Surrogate-model predictions

| Crystal | Space group | Case | Method | Result |
|---|---|---|---|---|
| ZrSiO4 | I41/amd | complex of a La_Si substitution and the Zr vacancy | estimated HSE06 | binding energy (attraction positive) for La_Si(-1) + v_Zr(-2) → La_Si–v_Zr(-3) 1.6 eV |
| rutile SnO2 | P42/mnm | Mg_Sn-Te_O pair | ML-predicted HSE06 | binding energy (positive if they attract) (between neutral defects) 3.04 eV |
| zinc-blende GaAs | - | nearest-neighbour configuration of interstitial Na and one P atom in place of a host Ga atom | ML-estimated HSE06 | binding energy (positive if they attract) (Fermi level at the valence band's top) -0.72 eV |
| wurtzite AlN | P63mc | complex of substitutional La on the Al sublattice and Mn substituting for Al | estimated HSE06 | energy lowering upon pairing, La_Al(0) + Mn_Al(0) → La_Al–Mn_Al(0) 0.36 eV |
| rutile (TiO2) | - | nearest-neighbour configuration of interstitial H and the Ca-on-Ti substitution | ML-HSE06 | defect-pair binding energy for Ca_Ti(0) + H_i(+1) → Ca_Ti–H_i(+1) 0.21 eV |
| 4H-SiC | - | Au_Si substitution paired with Ti in place of one Si atom | ML-HSE06 | energy lowering upon pairing, Au_Si(-1) + Ti_Si(0) → Au_Si–Ti_Si(-1) 0.3 eV |
| c-In2O3 | - | lutetium at an indium site next to an extra, interstitial chlorine atom | ML-predicted HSE06 | binding energy (positive if they attract) (between neutral defects) 0.25 eV |
| monoclinic HfO2 | P21/c | interstitial Li as a nearest neighbour of W at a site normally held by Hf | surrogate HSE06 | binding energy (positive if they attract) (Fermi level at the host's own trapped hole's level) -0.2 eV |